Machine-learning estimates, not calculations

Q: What does ML-estimated r2SCAN+rVV10 give for the tetragonal ZnSnAs₂ (110)/cubic Ag₃PO₄ (110) interface?
A: The separation work is 1.05 J/m^2.

Q: What does ML-estimated r2SCAN+rVV10 give for the cubic CoSi₂ (110)/tetragonal Si₃Ge (110) [diamond structure (100)] interface (remark: this method failed a lab check: work of separation)?
A: The separation work is 2.74 J/m^2.

Q: What does ML-estimated r2SCAN+rVV10 give for Im-3m Mo(110) on I-42d AgAlTe2(101) (remark: this method failed a lab check: work of separation)?
A: The separation work is 2.29 J/m^2.

Task: estimate the ML-estimated r2SCAN+rVV10 result for the fcc Pt (110)/orthorhombic Ti₉Se₂ (010) interface.
Answer: separation work 4.25 J/m^2

Q: What does ML-estimated r2SCAN+rVV10 give for the Ta-ended TaB₂ (0001)–CuZn (110) interface (remark: this method has passed no lab check, and failed one on pairs that react)?
A: The ideal work of separation (W_sep) is 3.99 J/m^2.

Task: estimate the ML-estimated r2SCAN+rVV10 result for the CsCl-type YbIn (111)/fcc Pb (100) interface.
Answer: separation work 1.31 J/m^2

Q: What does ML-estimated r2SCAN+rVV10 give for the L12 ThRh₃ (110)/hexagonal WN (10-10) interface?
A: The separation work is 2.87 J/m^2.

Q: What does ML-estimated r2SCAN+rVV10 give for the hexagonal Mn₅Ge₃ (10-10)/rhombohedral RbTmS₂ (10-14) interface (remark: this method failed a lab check: work of separation)?
A: The separation work is 0.98 J/m^2.

Task: estimate the ML-estimated r2SCAN+rVV10 result for the Nb₂O₅ (100)–CuAu (101) interface (remark: this method failed a lab check: a work of adhesion's change between two substrates).
Answer: ideal work of separation (W_sep) 0.89 J/m^2

Task: estimate the ML-estimated r2SCAN+rVV10 result for the monoclinic Al₂O₃ (100)/cubic NaCl (110) interface.
Answer: separation work 0.5 J/m^2

Task: estimate the ML-estimated r2SCAN+rVV10 result for the β-Mn-type Mo₃Al₂C (110)/cubic Ca₃BiN (110) interface (remark: this method failed a lab check: work of separation).
Answer: separation work 2 J/m^2

Task: estimate the ML-estimated r2SCAN+rVV10 result for the hexagonal Tm (10-10)/monoclinic CoGe (110) interface.
Answer: separation work 3.63 J/m^2

Q: What does ML-estimated r2SCAN+rVV10 give for the hexagonal Hf₂S (0001)/trigonal AlPO₄ (0001) interface (remark: this method failed a lab check: work of separation)?
A: The separation work is 2.24 J/m^2.

Task: estimate the ML-estimated r2SCAN+rVV10 result for the rhombohedral MgCN₂ (01-12)/PbFCl-type BaHCl (001) interface.
Answer: separation work 0.3 J/m^2

Task: estimate the ML-estimated r2SCAN+rVV10 result for P63/mmc Lu(10-11) on Fd-3m Si(111) (remark: this method failed a lab check: work of separation).
Answer: separation work 3.47 J/m^2

Q: What does ML-estimated r2SCAN+rVV10 give for C2/c Al2Ge2O7(110) on I-42d CuGaS2(103)?
A: The separation work is 1 J/m^2.